## Sr24Pb8O43 (P1)
ML-r2SCAN results
spin-orbit-corrected cohesive energy E_coh: 4.7 eV atom⁻¹

## AgMn2SnTe4 (I-42m)
ML-r2SCAN+rVV10 results
spin-orbit-corrected cohesive energy E_coh: 3.1 eV atom⁻¹

## triclinic Ti4TaHf2 (P-1)
ML-r2SCAN results
spin-orbit-corrected cohesive energy E_coh: 5.4 eV atom⁻¹

## tetragonal MgPdIn5 (P4/mmm)
ML-r2SCAN results
spin-orbit-corrected cohesive energy E_coh: 2.6 eV atom⁻¹

## monoclinic K3Au3I8 (C2/c)
ML-r2SCAN+rVV10 results
spin-orbit-corrected cohesive energy E_coh: 2.4 eV atom⁻¹

## monoclinic TiSnP2Au2O10 (C2/c)
ML-r2SCAN results
spin-orbit-corrected cohesive energy E_coh: 5.1 eV atom⁻¹

## orthorhombic CaYCuS3 (Cmcm)
ML-r2SCAN+rVV10 results
spin-orbit-corrected cohesive energy E_coh: 5.2 eV atom⁻¹

## CaLaAg6 (P4/mmm)
ML-r2SCAN results
spin-orbit-corrected cohesive energy E_coh: 3.1 eV atom⁻¹

## rhombohedral BaNiRh2 (R3m)
ML-r2SCAN results
spin-orbit-corrected cohesive energy E_coh: 4.4 eV atom⁻¹

## orthorhombic SrHfPdSi2 (Cmmm)
ML-r2SCAN results
spin-orbit-corrected cohesive energy E_coh: 5.0 eV atom⁻¹

## cubic LiNbIrGe (F-43m)
ML-r2SCAN results
spin-orbit-corrected cohesive energy E_coh: 5.0 eV atom⁻¹

## NiUAl (Pnma)
ML-r2SCAN results
spin-orbit-corrected cohesive energy E_coh: 4.8 eV atom⁻¹

## orthorhombic Y3Hf6In14Sn2Rh10 (Cmcm)
ML-r2SCAN results
spin-orbit-corrected cohesive energy E_coh: 4.6 eV atom⁻¹

## La4PS2Se (Cm)
ML-r2SCAN+rVV10 results
spin-orbit-corrected cohesive energy E_coh: 5.9 eV atom⁻¹

## orthorhombic Ca2Zr3Si (Pmm2)
ML-r2SCAN results
spin-orbit-corrected cohesive energy E_coh: 4.4 eV atom⁻¹

## Ga3Hf3MnSb2 (P-62m)
ML-r2SCAN results
spin-orbit-corrected cohesive energy E_coh: 4.2 eV atom⁻¹

## PdMg3Sn2 (C2/m)
ML-r2SCAN results
spin-orbit-corrected cohesive energy E_coh: 2.9 eV atom⁻¹

## tetragonal SnNb2Ir (P42/mmc)
ML-r2SCAN results
spin-orbit-corrected cohesive energy E_coh: 6.0 eV atom⁻¹

## triclinic Pb2As2O5 (P1)
ML-r2SCAN results
spin-orbit-corrected cohesive energy E_coh: 3.9 eV atom⁻¹

## orthorhombic Ba2Pt3Al4Si2 (Cmmm)
ML-r2SCAN results
spin-orbit-corrected cohesive energy E_coh: 4.7 eV atom⁻¹

## orthorhombic Mg6ZnBi (Amm2)
ML-r2SCAN results
spin-orbit-corrected cohesive energy E_coh: 1.7 eV atom⁻¹

## tetragonal TiY4Zn3 (P4/mmm)
ML-r2SCAN results
spin-orbit-corrected cohesive energy E_coh: 3.4 eV atom⁻¹

## tetragonal InHf2Au9 (P4/mmm)
ML-r2SCAN results
spin-orbit-corrected cohesive energy E_coh: 4.2 eV atom⁻¹

## ScIr6Sn5 (Immm)
ML-r2SCAN results
spin-orbit-corrected cohesive energy E_coh: 5.1 eV atom⁻¹